Estimated by a model fitted to DFT

C2/m tantalum diantimonide (001)/I4_1/amd lutetium orthovanadate (110) / estimated r2SCAN+rVV10 (remark: this method failed a lab check: work of separation) / work of separation W_sep: 1.6 J/m2
Pm-3n Cr3Si(100) on Pnnm CaCl2(100) / estimated r2SCAN+rVV10 (remark: this method failed a lab check: work of separation) / work of separation W_sep: 0.7 J/m2
Im-3m V(100) on R-3m CdCN2(11-20) / estimated r2SCAN+rVV10 (remark: this method failed a lab check: work of separation) / work of separation W_sep: 2.4 J/m2
Pa-3 ZnSe2(100) on F-43m InAs(110) / estimated r2SCAN+rVV10 / work of separation W_sep: 0.5 J/m2